Rough figures, taken from calculations and perturbed at random

{"formula": "polar orthorhombic hafnium oxide", "sg": "Pca2_1", "case": "defect pair of a substitutional Y impurity at the Hf site and a substitutional Sc impurity at the Hf site", "xc": "approximate HSE06", "remark": "the host may rearrange around Sc_Hf–Y_Hf(0)", "transition level above valence band (0/-2) [eV]": 0.71}